Surrogate-model predictions

When a TiSi₂ (010) (Cmcm)/BaO (100) junction is calculated with ML-r²SCAN+rVV10 (remark: this method failed a lab check: work of separation), the ideal work of separation is 1.08 J m-2.